# Values estimated by a neural network for real and hypothetical materials (not first-principles results)

formula; symmetry; case; method; remark; result
bilayer PdCl2; -; -; ML-r2SCAN+rVV10; this method failed a lab check; work of adhesion 0.258 J/m²
Sr₃GeCl₂; C2/m, monoclinic; (0 0 1) slab; ML-r²SCAN; -; ionization potential (IP) 2.59 eV
Ge₃Te₃SeS₂; P1̄, triclinic; -; ML-r2SCAN+rVV10; -; directionally averaged lattice thermal conductivity κl at 300 K for a monoisotopic composition (Peierls–Boltzmann equation, r2SCAN) 1.17 W m-1 K-1
GaAs0.5P0.5/AlSb on GaAs(001); -; -; ML-HSE06 with spin–orbit coupling; this method failed a lab check; valence band offset ΔEv (positive if lower in the second layer) -0.82 eV